Estimates from a network trained on simulations for known or invented materials (not first-principles results):

tin manganese oxide (SnMnO₂) in Pmmm, #47 by ML-r²SCAN+U → bulk modulus K 104 GPa
titanium oxide (Ti₄O) in Fdd2, #43 by ML-r2SCAN → bulk modulus K 148 GPa
V-Mo-Mn compound V₆Mo₅Mn in Immm, #71 by ML-r2SCAN → bulk modulus K 202 GPa
La2Ta4Cr9Ni9 in C2/m by ML-r2SCAN → bulk modulus K 130 GPa
P₂Na₄Be₂O₅ in P4₂/mnm, #136 by ML-r2SCAN → bulk modulus K 64 GPa
Pd₃AsC in P6₃/mmc, #194 by ML-r2SCAN → bulk modulus K 160 GPa
Mg₃AlSi₃AsP₆ in Cm, #8 by ML-r²SCAN+rVV10 → bulk modulus K 81 GPa
Ca-Ir-Ta compound Ca₈IrTa₂ in C2/m, #12 by ML-r2SCAN → bulk modulus K 28.3 GPa